Machine-learning estimates, not calculations

P42/mnm CrO2(110) on R-3m Sb(0001) by surrogate r²SCAN+rVV10 => ideal work of separation 1.02 J m⁻²
cubic LaPt₂(100) with a hexagonal NdGa₂(101̄2) overlayer by surrogate r²SCAN+rVV10 => ideal work of separation 2.7 J m⁻²
orthorhombic BiTaO₄(010) with a cubic Co(100) overlayer by surrogate r²SCAN+rVV10 (remark: this method failed a lab check: work of separation) => ideal work of separation 0.41 J m⁻²
Ti(0001) on V-ended VB2(0001) (aluminium diboride structure) by surrogate r²SCAN+rVV10 (remark: this method has passed no lab check, and failed one on pairs that react) => ideal work of separation 5.02 J m⁻²
tetragonal In(001) with a cubic YZn(100) overlayer by surrogate r²SCAN+rVV10 => ideal work of separation 2.31 J m⁻²
P63/mmc Ti3Al(10-10) on Fm-3m YSe(100) by surrogate r²SCAN+rVV10 => ideal work of separation 1.93 J m⁻²
cubic ScNiSb(100) with a cubic InP(110) overlayer by surrogate r²SCAN+rVV10 => ideal work of separation 1.4 J m⁻²
cubic ThO₂(111) with a rhombohedral NaHF₂(011̄2) overlayer by surrogate r²SCAN+rVV10 => ideal work of separation 0.63 J m⁻²
hexagonal Hf(0001) with an orthorhombic PtGe(001) overlayer by surrogate r²SCAN+rVV10 => ideal work of separation 3.85 J m⁻²
tetragonal Ba₂OTe(001) with a tetragonal PtS(001) overlayer by surrogate r²SCAN+rVV10 => ideal work of separation 0.48 J m⁻²
CaO(110) (rock salt structure) with a Sn(100) overlayer by surrogate r²SCAN+rVV10 (remark: this method failed a lab check: a work of adhesion's change between two substrates) => ideal work of separation 1.13 J m⁻²
monoclinic Y₂GeO₅(101̄) with an orthorhombic Nb₂B₃(010) overlayer by surrogate r²SCAN+rVV10 (remark: this method failed a lab check: work of separation) => ideal work of separation 2.26 J m⁻²
cubic Fe₃Al(100) with a cubic ThGe(100) overlayer by surrogate r²SCAN+rVV10 => ideal work of separation 2.82 J m⁻²
orthorhombic CaTi₂O₄(001) with a tetragonal Mo₂N(001) overlayer by surrogate r²SCAN+rVV10 => ideal work of separation 2.36 J m⁻²
cubic MgPd(110) with a cubic TiTc(111) overlayer by surrogate r²SCAN+rVV10 => ideal work of separation 2.83 J m⁻²
tetragonal PdHg(101) with a cubic Co₂MnSi(111) overlayer by surrogate r²SCAN+rVV10 => ideal work of separation 2.85 J m⁻²
tetragonal FeNi(100) with a cubic NbN(100) overlayer by surrogate r²SCAN+rVV10 => ideal work of separation 2.51 J m⁻²
tetragonal BaSe₃(100) with a tetragonal Ta₂Ni(110) overlayer by surrogate r²SCAN+rVV10 (remark: this method failed a lab check: work of separation) => ideal work of separation 3.53 J m⁻²
P63/mmc Be(0001) on Cmcm Pd3Te2(110) by surrogate r²SCAN+rVV10 => ideal work of separation 2.4 J m⁻²
orthorhombic HfSi₂(001) with a tetragonal Sn(101) overlayer by surrogate r²SCAN+rVV10 => ideal work of separation 1.5 J m⁻²
cubic AlP(111)B with a cubic CoSi₂(111) overlayer by surrogate r²SCAN+rVV10 (remark: this method failed a lab check: work of separation) => ideal work of separation 1.75 J m⁻²
tetragonal K₂PtCl₄(111) with an orthorhombic BaH₂(100) overlayer by surrogate r²SCAN+rVV10 => ideal work of separation 0.42 J m⁻²
MoB₂(011̄2) (rhombohedral MoB₂ structure) with a Pd(001) overlayer by surrogate r²SCAN+rVV10 (remark: this method has passed no lab check, and failed one on pairs that react) => ideal work of separation 4.21 J m⁻²
P4/nmm ZrSiS(001) on Fd-3m Pd13Te3(100) by surrogate r²SCAN+rVV10 => ideal work of separation 1.47 J m⁻²